Machine-learning estimates, not calculations

We ran ML-estimated HSE06 on an iron atom at an interstitial site next to a nickel interstitial in monoclinic ZrO2 [P21/c] and found that its binding energy with the Fermi level at the conduction band's bottom is 0.44 eV.